# Learned estimates of DFT results for possibly hypothetical materials (not first-principles results)

ML-r²SCAN with hybrid band edges run on Ta0.9La0.1O1.75N0.44 in contact with GaN (remark: a learned potential made the glass; this method failed a lab check) finished: electron barrier = 0.9 eV
ML-r²SCAN with hybrid band edges run on amorphous Ti0.8Gd0.2O1.63N0.18 on 4H-SiC (remark: a learned potential made the glass; this method failed a lab check) finished: electron barrier = -0.6 eV